We used a machine-learned model to estimate what the named method would give for every value below; these are not calculations or measurements. Some random noise has been added.

Within the surrogate r2SCAN approximation, the segregation energy (negative when the best interface site is more stable than a site inside the semiconductor) for the Al_i defect at the interface of ZrGe (FeB type) on Ge(111) (remark: an idealized interface) takes the value about -1.9 eV.
For a system consisting of Sn at a site normally held by Si at the interface that Si(111) forms with K (bcc) (remark: an idealized interface), the surrogate r2SCAN bulk-to-interface segregation energy is -0.64 eV.
Density functional theory with surrogate r2SCAN puts the segregation energy for a single Mn interstitial at an interface site in the amorphous Mg0.8Al0.2O1.1/Si(001) stack (remark: an idealized interface; a learned potential made the glass) at about 0.5 eV.
Method: surrogate r2SCAN; property: dopant segregation energy (best interface site relative to the semiconductor interior, negative if the interface is preferred); structure: the HfSn/SiGe(110) heterointerface hosting an interstitial Co atom (remark: an idealized interface); value: -2.7 eV.
The table lists the surrogate r2SCAN segregation energy (energy change on moving the dopant from inside the semiconductor to its most stable interface site) for Bi on Si(111) with a single Mn interstitial at the interface (remark: an idealized interface) as -0.8 eV.
Method: surrogate r2SCAN; property: segregation energy; structure: Al at an interstitial site at an interface site in the alpha-FeSi2/SiGe(001) stack (remark: an idealized interface); value: -2.7 eV.
Next is substitutional Ge on the Si site in the interfacial region of TiAl2/Si(111) (remark: an idealized interface), where surrogate r2SCAN puts the dopant segregation energy at about -0.20 eV.
For N on a host lattice site at the plane of contact between Zn and Si(110) (remark: an idealized interface), we find the surrogate r2SCAN interfacial dopant segregation energy to be -2.6 eV.
Next is an extra vanadium atom between lattice sites at the plane of contact between Ir2Si (Co2Si type) and Si(111) (remark: an idealized interface), where surrogate r2SCAN puts the solute segregation energy (energy with the dopant at its preferred interface site less that with it in the semiconductor) at -2.13 eV.
Result for the Pd2Si (Fe2P type)/Ge(111) interface with interstitial Fe (remark: an idealized interface), surrogate r2SCAN level, segregation energy: -1.9 eV.
